- Al(001) on LaInO3(010) (orthorhombic perovskite structure): ML-r2SCAN+rVV10 with HSE06 band edges n-type barrier height 1.0 eV
- In2O3(01−12) (corundum type)–RuAl(110) interface: ML-r2SCAN+rVV10 with HSE06 band edges n-type barrier height -0.4 eV
- Bi(0001) on BaSO4(100) (baryte structure): ML-r2SCAN+rVV10 with HSE06 band edges n-type barrier height 3.3 eV
- rock salt-structured KCl(001)–Al3Sc(111) interface: ML-r2SCAN+rVV10 with HSE06 band edges n-type barrier height 2.6 eV
- spinel-structured MgAl2O4(001)–Ga(010) interface: ML-r2SCAN+rVV10 with HSE06 band edges n-type barrier height 3.7 eV
- Zn(0001) on YVO4(110) (zircon structure): ML-r2SCAN+rVV10 with HSE06 band edges n-type barrier height 0.3 eV
- orthorhombic perovskite-structured NaTaO3(120)–Cd(0001) interface: ML-r2SCAN+rVV10 with HSE06 band edges n-type barrier height -0.1 eV
- ZrO2(100) (polar orthorhombic hafnia type)–Cu3Au(111) interface: ML-r2SCAN+rVV10 with HSE06 band edges n-type barrier height 1.4 eV
- calcite-structured MgCO3(10−14)–Ir(111) interface: ML-r2SCAN+rVV10 with HSE06 band edges n-type barrier height 3.3 eV
- wolframite-structured InTaO4(010)–Ga(010) interface: ML-r2SCAN+rVV10 with HSE06 band edges n-type barrier height 1.5 eV
- rhombohedral perovskite-structured LaAlO3(10−14)–V(110) interface: ML-r2SCAN+rVV10 with HSE06 band edges n-type barrier height 1.1 eV
- Ag(001) on MgF2(100) (rutile structure): ML-r2SCAN+rVV10 with HSE06 band edges n-type barrier height 2.2 eV